Surrogate-model predictions

crystal & method & remark & work of separation (WoS) [J m⁻²] \\
\hline
P6$_3$/mcm Y$_5$Ge$_3$(10-10) on top of I4/mmm Cs$_2$HgO$_2$(001) & ML-estimated r²SCAN+rVV10 & this method failed a lab check: work of separation & 1.2 \\